These calculated values have been blurred a little, so none is exact

1. HfZrO4 (Pc), complex of aluminum replacing a zirconium atom and a H_i interstitial, an ordered alloy: approximate HSE06 binding energy for Al_Zr(-1) + H_i(-1) → Al_Zr–H_i(-2) -0.25 eV
2. polar orthorhombic HfO2, Y in place of one Hf atom beside a N_O substitution: approximate HSE06 binding energy for N_O(+2) + Y_Hf(-1) → N_O–Y_Hf(+1) 0.88 eV
3. wurtzite GaN, Ar_int in the 0 charge state: approximate r2SCAN migration energy (within the (0 0 1) plane) 1.02 eV
4. quartz-type GeO2, magnesium on the germanium site: approximate HSE06 (remark: the host may rearrange around Mg_Ge(+1); the host may rearrange around Mg_Ge(+2)) location of ε(+2/+1) above the valence band edge 0.47 eV